Estimates, from a fitted model

Columns: ML-estimated melting point [K]; ML-estimated θ_D [K]; ML-estimated formation enthalpy per atom [eV/atom]; ML-estimated heat conductivity [W/(m K)]; ML-estimated modulus of compression [GPa]
ScCs$_3$I$_6$ (Fm$\bar{3}$m, No. 225) | 934 102 -1.7 0.480 10.9
In$_9$Fe$_8$Ho$_{26}$ | 1223 218 -0.38 1.07 64
Ba0.27Cd0.73F2 | 1286 293 -2.9 1.46 73
Li2PdF4 | 946 384 -2.5 2.72 51
TeH6 | 187 167 0.27 2.45 5.4
FeSe$_5$ | 658 185 -0.14 1.57 21.2
LuN$_4$ | 1114 319 -0.24 8.8 78
Ga$_3$Ca | 969 308 -0.41 24.7 54
TbRb$_3$I$_6$ | 933 105 -1.7 0.51 10.5
KLuF4 | 1287 299 -4.0 2.98 54
Y$_5$Pr$_5$Si$_7$ | 1866 305 -0.8 2.99 69
ZnLa$_2$SrS$_5$ | 1683 292 -2.1 1.02 64
Ce$_4$P$_3$ | 2080 260 -1.5 1.89 74
YGaAs2 | 1461 275 -0.9 4.05 74
Ce3Mg5 | 1035 235 -0.13 11.9 36.4
SnFeHf | 1701 306 -0.38 5.4 130
OsW3 | 3040 357 0.03 23.2 352
Bi2Si2O7 | 1301 362 -2.3 2.25 72
FeCdSiO$_4$ (Pnma, No. 62) | 1548 442 -2.2 2.68 131
Cu$_2$MgCl$_6$ | 686 198 -1.2 1.93 17.7
Hg$_3$NCl$_3$ | 631 123 -0.46 0.51 32.8
LaK$_3$Cl$_6$ | 939 195 -2.4 1.04 17.4
TiRb$_3$H$_7$ | 793 243 -0.32 1.62 18.4
Ca$_2$ZrO$_4$ (Fd$\bar{3}$m, No. 227) | 2558 567 -3.6 4.93 129
Cs2As5 | 836 127 -0.40 0.79 11.5
LuSi | 2136 352 -0.9 26.1 107
Co$_2$CeGeC | 1599 371 -0.53 7.9 140
AuAg$_2$ (I4/mmm, No. 139) | 1232 206 -0.03 310 127
ScGaO$_3$ | 2205 614 -3.1 11.5 197
RuCa | 1352 257 0.02 28.6 75
Cs0.8K0.2Cl | 888 168 -2.3 0.69 17.8
KSeGeN | 946 247 -0.63 2.56 36.8